Estimated by a model fitted to DFT

Formula, Space group, Case, Method, Result
BAs, -, "interstitial Y atom, q = +1, zinc-blende", surrogate r2SCAN, migration enthalpy 2.35 eV
3C-SiC, -, vacancy-mediated Zr_Si (V_Si partner) in the +4 charge state, ML-predicted r2SCAN, rate-limiting migration barrier 5.12 eV
MgO, -, "Ge_i with charge -2, rock-salt", ML-estimated r2SCAN, migration energy 1.11 eV
NiSi, Pnma, "Cu on the Si site paired with a Si vacancy, orthorhombic", ML-r2SCAN, migration barrier 1.63 eV
garnet Y3Al5O12, -, W interstitial with charge +2, ML-HSE06, migration energy 1.4 eV
Si2N2O, Cmc21, "titanium migration by the interstitial mechanism, orthorhombic, charge +1", ML-estimated HSE06, hopping barrier for long-range diffusion 0.73 eV
Rh, Fm-3m, "Ag migration by the vacancy mechanism, fcc, on Rh's site, paired with a vacancy of Rh", estimated r2SCAN, rate-limiting migration barrier 1.84 eV
litharge-type SnO, -, Mg atom at an interstitial site in the +2 charge state, ML-predicted r2SCAN, kinetic barrier to long-range diffusion 0.64 eV